| Crystal | Space group | Theory | Interband ε2 (0.5 eV) |
|---|---|---|---|
| CuNiS2 | P-4m2 | ML-DFT-r2SCAN | 44.8 |
| La3Au4In | P4/mmm | ML-DFT-r2SCAN | 77 |
| Ag2TiIr6 | C2/m | ML-DFT-r2SCAN | 121 |
| BaNb2Ga5Ag3 | P4mm | ML-DFT-r2SCAN | 43.4 |
| WGa3 | P63/mmc | ML-DFT-r2SCAN | 17.5 |
| Mg7AlGa2Pd8 | I4/mmm | ML-DFT-r2SCAN | 72 |
| PbSrZn2Ge4 | R3m | ML-r2SCAN+rVV10 | 15.5 |
| LaIn4Pb2 | Cmmm | ML-DFT-r2SCAN | 116 |